| formula | symmetry | case | theory | remark | result |
|---|---|---|---|---|---|
| Hf/AlGaAs<sub>2</sub>(110) Schottky junction | - | - | ML-r2SCAN | - | interfacial energy γ -0.32 J m⁻² |
| Pm-3m FeCo(110) on P4/nmm LaOF(001) | - | - | ML-r²SCAN+rVV10 with HSE06 band edges | this method failed a lab check | E<sub>c</sub> − E<sub>F</sub> at the interface 3.14 eV |
| monoclinic Bi<sub>2</sub>(SeO<sub>3</sub>)<sub>2</sub>(SeO<sub>4</sub>) | C2/c, No. 15 | (40-1)-oriented surface | ML-r2SCAN | - | γ<sub>surf</sub> 0.31 J m⁻² |
| HfO<sub>2</sub> covered by LuMo | - | - | ML-r2SCAN | a learned potential made the glass; this method failed a lab check | effective workfunction Φ<sub>eff</sub> 3.34 eV |
| monoclinic lithium scandium tungstate (LiScW<sub>2</sub>O<sub>8</sub>) | C2/c, No. 15 | - | ML-r2SCAN | without LO-TO splitting | highest Γ-point phonon frequency 927 cm-1 |
| orthorhombic La<sub>2</sub>CuSbS<sub>5</sub> | Cmc2<sub>1</sub>, No. 36 | - | ML-r2SCAN | without LO-TO splitting | highest Γ-point phonon frequency 318 cm-1 |
| amorphous As21Ba14Se65 | - | - | ML-r²SCAN+rVV10 | a learned potential made the glass | E-modulus 18.3 GPa |
| LiF(100) deposited on InP(100), lattice match 2 | - | - | ML-r²SCAN+rVV10 with HSE06 band edges | - | valence band lineup (LiF measured from InP) -5.31 eV |
| Co–W–Ni metallic glass (48 at.% Co, 29 at.% W and 23 at.% Ni) | - | - | ML-r2SCAN | a learned potential made the glass | energy of formation 0.22 eV/atom |
| hexagonal Ag<sub>3</sub>Au<sub>2</sub>As | P-62m, No. 189 | (30-31)-oriented surface | ML-r²SCAN+rVV10 | - | vacuum work function 4.71 eV |
| orthorhombic Sc<sub>3</sub>Se<sub>3</sub>S | I222, No. 23 | - | ML-HSE06 | - | predicted VBM–CBM gap 0.00 eV |
| In0.3125Al0.3125Ga0.375As0.4375Sb0.5625/AlSb on AlSb(001) | - | - | ML-HSE06+SOC | this method failed a lab check | conduction band lineup (AlSb measured from In<sub>0.3125</sub>Al<sub>0.3125</sub>Ga<sub>0.375</sub>As<sub>0.4375</sub>Sb<sub>0.5625</sub>) 0.74 eV |
| amorphous Si86Nd6Y5Ti3 oxide | - | - | an ML model of a learned potential | - | dens. 2.53 g/cc |
| LiGa(111)/InS(100) interface | - | - | ML-r²SCAN+rVV10 with HSE06 band edges | this method failed a lab check | E<sub>c</sub> − E<sub>F</sub> at the interface 0.01 eV |
| cubic Zr<sub>3</sub>SnO<sub>4</sub>F<sub>6</sub> | Fm-3m, No. 225 | - | ML-HSE06 | - | high-frequency dielectric constant 4.01 |
| Fe3Ni | Fm-3m | Fe and Ni on each other's sites, charge: 0 | ML-r2SCAN | - | E<sub>f</sub> (close antisite pair) 0.11 eV |